# ML estimates for known or invented materials (not first-principles results)

We ran ML-r²SCAN+U+rVV10 and HSE06 on FeCs$_{3}$Br$_{5}$ [I4/mcm] and found that its static dielectric constant is 6.13.
When Na$_{3}$ScC$_{3}$O$_{9}$ [Ama2] is calculated with ML-r2SCAN, the static dielectric constant is 7.4.
We ran ML-HSEsol on Ga$_{4}$CaSrO$_{8}$ [Imm2] and found that its static dielectric constant is 13.5.
We ran ML-r²SCAN+rVV10 on Mn$_{6}$Mg$_{3}$K$_{4}$Te$_{11}$ [P1] and found that its static dielectric constant is 8.9.
When NaAg$_{2}$PSe$_{4}$ [I$\bar{4}$] is calculated with ML-HSE06, the static dielectric constant is 9.5.
We ran ML-r²SCAN and r²SCAN+rVV10 on CaHg$_{2}$MgO$_{4}$ [I$\bar{4}$2m] and found that its static dielectric constant is 12.0.
We ran ML-HSE06 on NbIrCaLiO$_{6}$ [Pc] and found that its static dielectric constant is 28.5.
When Y$_{7}$GdO$_{12}$ [I2$_{1}$2$_{1}$2$_{1}$] is calculated with ML-r²SCAN and HSE06, the static dielectric constant is 12.8.
When Ga$_{2}$PdSe$_{4}$ [P4$_{2}$nm] is calculated with ML-r²SCAN and r²SCAN+rVV10, the static dielectric constant is 10.4.
We ran ML-r2SCAN on Cr$_{2}$Zn$_{7}$Si$_{5}$Se$_{7}$O$_{16}$ [P2$_{1}$] and found that its static dielectric constant is 7.8.
We ran ML-r2SCAN on BaNaP$_{3}$O$_{9}$ [P$\bar{1}$] and found that its static dielectric constant is 6.51.
We ran ML-r²SCAN and r²SCAN+rVV10 on AlInBaTe$_{4}$ [P4/nbm] and found that its static dielectric constant is 10.3.
We ran ML-r²SCAN+U and HSE06 on copper(II) niobate [C2/m] and found that its static dielectric constant is 18.1.
We ran ML-r2SCAN on Ir$_{2}$CaSi$_{2}$ [P3$_{2}$21] and found that its static dielectric constant is 38.0.
We ran ML-r²SCAN+U+rVV10 and HSE06 on In$_{2}$V$_{5}$As$_{3}$O$_{12}$F$_{11}$ [P$\bar{1}$] and found that its static dielectric constant is 9.8.
When NbCa$_{3}$N$_{3}$ [Cmcm] is calculated with ML-r2SCAN, the static dielectric constant is 19.3.
When Al6SnO11 [C2/m] is calculated with ML-PBEsol+U, the static dielectric constant is 8.5.
We ran ML-r2SCAN on CaBaH$_{4}$ [P4/nmm] and found that its static dielectric constant is 12.0.
We ran ML-HSE06 on W$_{9}$Y$_{8}$Te$_{3}$O$_{48}$ [R3] and found that its static dielectric constant is 9.0.
We ran ML-r2SCAN on ScCrO4F [C2/m] and found that its static dielectric constant is 10.8.
We ran ML-r²SCAN and r²SCAN+rVV10 on AgLaBaSe$_{2}$S [Cmcm] and found that its static dielectric constant is 14.4.
When BaBiSe$_{2}$O$_{6}$Br [P1] is calculated with ML-r2SCAN, the static dielectric constant is 18.3.
We ran ML-r²SCANh on Zn$_{3}$Mg$_{2}$SeS$_{4}$ [Cmc2$_{1}$] and found that its static dielectric constant is 7.4.
We ran ML-r²SCAN and r²SCAN+rVV10 on potassium tetrathiophosphate [P2$_{1}$] and found that its static dielectric constant is 6.7.